Estimated by a model fitted to DFT

Calculations on an α-MoGe2 (100)/hexagonal Ru7B3 (11-20) junction with ML-r²SCAN+rVV10 yield a work of separation of 4 J m-2. Calculations on Pm-3m TbHg(110) on Fd-3m ZrW2(110) with ML-r²SCAN+rVV10 yield a work of separation of 3.4 J m-2. With ML-r²SCAN+rVV10, we obtain for a D03 Fe3Al (110)/rhombohedral Ba3Nb2O8 (01-12) junction (remark: this method failed a lab check: work of separation) a work of separation of 1.1 J m-2. Calculations on a monoclinic Sr2Ru3O10 (10-1)/monoclinic LaTaO4 (001) junction with ML-r²SCAN+rVV10 (remark: this method failed a lab check: work of separation) yield a work of separation of 1.4 J m-2. With ML-r²SCAN+rVV10, we obtain for a hexagonal Hf (0001)/cubic Rb3AuO (100) junction (remark: this method failed a lab check: work of separation) a work of separation of 1.2 J m-2. Calculations on Im-3m Fe(110) on Pnma BaBr2(001) with ML-r²SCAN+rVV10 (remark: this method failed a lab check: work of separation) yield a work of separation of 0.7 J m-2. With ML-r²SCAN+rVV10, we obtain for Pt3Sn (111) in contact with N-terminated TaN (0001) (tungsten carbide structure) (remark: this method has passed no lab check, and failed one on pairs that react) a work of separation of 2.1 J m-2. Calculations on a cubic YbHg (110)/rhombohedral Ge4As2Te7 (0001) junction with ML-r²SCAN+rVV10 (remark: this method failed a lab check: work of separation) yield a work of separation of 1.3 J m-2. With ML-r²SCAN+rVV10, we obtain for a cubic GaAs (100)/tetragonal InGaAs2 (100) [zincblende (110)] junction a work of separation of 0.8 J m-2. With ML-r²SCAN+rVV10, we obtain for an orthorhombic ZrPtGe (100)/cubic HfO2 (110) junction (remark: this method failed a lab check: work of separation) a work of separation of 2.9 J m-2. With ML-r²SCAN+rVV10, we obtain for Fm-3m HfN(100) on R-3m Bi2Te3(0001) (remark: this method failed a lab check: work of separation) a work of separation of 1 J m-2. With ML-r²SCAN+rVV10, we obtain for a marcasite-type CuSe2 (101)/fcc Au (111) junction a work of separation of 1 J m-2. With ML-r²SCAN+rVV10, we obtain for a cubic ThN (100)/tetragonal CuGaS2 (101) junction (remark: this method failed a lab check: work of separation) a work of separation of 1.9 J m-2. Calculations on Tl(0001) on B-ended YB2(0001) (aluminium diboride structure) with ML-r²SCAN+rVV10 (remark: this method has passed no lab check, and failed one on pairs that react) yield a work of separation of 2.1 J m-2. Calculations on Pm-3n Cr3Si(110) on C2/c BiO2(100) with ML-r²SCAN+rVV10 (remark: this method failed a lab check: work of separation) yield a work of separation of 3.7 J m-2. Calculations on a hexagonal MoTe2 (0001)/tetragonal InGaAs2 (001) [zincblende (100)] junction with ML-r²SCAN+rVV10 yield a work of separation of 0.3 J m-2.